Machine-learning estimates, not calculations

surrogate hybrid DFT (HSE06) gives interstitial Ni next to interstitial O in monoclinic HfO2 (P21/c) (remark: shallow levels aren't counted) a transition level ε(2+/+) measured from the VBM of 1.81 eV.
estimated hybrid DFT (HSE06) predicts that a scandium-on-silicon substitution adjacent to a chlorine-on-carbon substitution in 4H-SiC (remark: shallow levels aren't counted) has a transition level ε(0/−) measured from the VBM of 2.84 eV.
ML-predicted hybrid DFT (HSE06) predicts that a vacant gallium site adjacent to a phosphorus-on-gallium substitution in GaN (remark: shallow levels aren't counted) has a transition level ε(0/−) measured from the VBM of 1.65 eV.
ML-estimated hybrid DFT (HSE06) predicts that a vacant oxygen site adjacent to an yttrium-on-silicon substitution in alpha-quartz SiO2 (#154) (remark: shallow levels aren't counted) has a transition level ε(+/−) measured from the VBM of 4.46 eV.